At the ML-r²SCAN level, Pt$_6$IrPd [P4/mmm] shows an ε$_2$^inter(5 eV) of 4.3.

According to ML-r²SCAN, HfRhZn [P4/nmm] has an ε$_2$^inter(5 eV) of 12.

At the ML-r²SCAN level, Ti$_3$Mo$_3$Ge$_2$Ni [P-62m] shows an ε$_2$^inter(5 eV) of 10.

According to ML-r²SCAN, Th$_2$Zn$_3$Ge$_5$ [Ibam] has an ε$_2$^inter(5 eV) of 9.

According to ML-r²SCAN, La$_5$AgSn$_3$ [P6$_3$/mcm] has an ε$_2$^inter(5 eV) of 8.3.

At the ML-r²SCAN level, Nb$_2$Ni [P-31m] shows an ε$_2$^inter(5 eV) of 12.

At the ML-r2SCAN+rVV10 level, LaYAsO [R3m] shows an ε$_2$^inter(5 eV) of 6.0.

According to ML-r²SCAN, Sr2ZrIn2Bi [Pmm2] has an ε$_2$^inter(5 eV) of 6.5.

At the ML-r2SCAN+rVV10 level, Ga$_2$Ag$_2$BiSb [P-31m] shows an ε$_2$^inter(5 eV) of 4.2.

According to ML-r²SCAN, Ca$_2$CuAg$_4$Al$_5$ [Amm2] has an ε$_2$^inter(5 eV) of 4.2.

According to ML-r²SCAN, Sr2Pd6SbP [R-3m] has an ε$_2$^inter(5 eV) of 4.5.

At the ML-r²SCAN level, Ho$_3$VB$_7$ [Cmcm] shows an ε$_2$^inter(5 eV) of 8.3.